ML-PBEsol + spin-orbit coupling predicts that Cu2NiIn (space group R3m) has an electron-phonon resistivity at 300 K of 7.3 μΩ cm.
ML-GGA-PBEsol gives Cr2CoSi (space group Fm-3m) an electron-phonon resistivity at 300 K of 39.2 μΩ cm.
ML-r2SCAN meta-GGA gives Ba3Te2Cl (space group P-3m1) an electron-phonon resistivity at 300 K of 45.1 μΩ cm.
ML-r2SCAN meta-GGA gives V2NH2 (space group P-3m1) an electron-phonon resistivity at 300 K of 17.8 μΩ cm.
ML-r2SCAN meta-GGA predicts that Sc4MgCu3 (space group Pmmm) has an electron-phonon resistivity at 300 K of 32.6 μΩ cm.
ML-r2SCAN meta-GGA predicts that Ca5RhAg9 (space group I4mm) has an electron-phonon resistivity at 300 K of 13.4 μΩ cm.
ML-r2SCAN meta-GGA predicts that CdCuSn7As15 (space group P6_3/mmc) has an electron-phonon resistivity at 300 K of 93 μΩ cm.
ML-r2SCAN meta-GGA gives SrGa2Al2 (space group P1) an electron-phonon resistivity at 300 K of 32.4 μΩ cm.